Within ML-r2SCAN, tetragonal Co5Si7 [I4mm, #107] is found to have a 66 component of the elastic stiffness tensor in Voigt notation of 113.9 GPa.